Formula & Space group & Method & Mean electron effective mass [m_e] \\
\hline
monoclinic Ba7Nb2Co7WSe14O48 & Cm & ML-r2SCAN+U & 10.6 \\